Properties predicted by machine learning (not simulated directly).

At the ML-DFT-r2SCAN level, BaAg2O2 (P-3m1) (remark: without LO-TO splitting) shows a maximum zone-center phonon frequency (no LO-TO splitting) of 410 cm^-1.